Properties predicted by machine learning for real and hypothetical materials (not calculations)

rhombohedral Ti2TaMo2 (space group No. 166) was studied in ML-r2SCAN, where its formation energy equals -0.10 eV/atom.
orthorhombic Fe3Sn3Sb8Te15Au5 (space group No. 47) was studied in ML-r2SCAN+rVV10, where its estimated band gap equals 0.00 eV.
Within ML-r2SCAN+rVV10, amorphous GeO2–La2O3–TiO2 (71.4 mol% GeO2, 9.9 mol% La2O3, 18.7 mol% TiO2) (remark: a learned potential made the glass) is found to have a density of 4.56 g/cm³.
The (21-31) surface plane of hexagonal Cu6AuSi (space group No. 187) was studied in ML-r2SCAN, where its adsorption energy of H by r2SCAN equals -0.37 eV.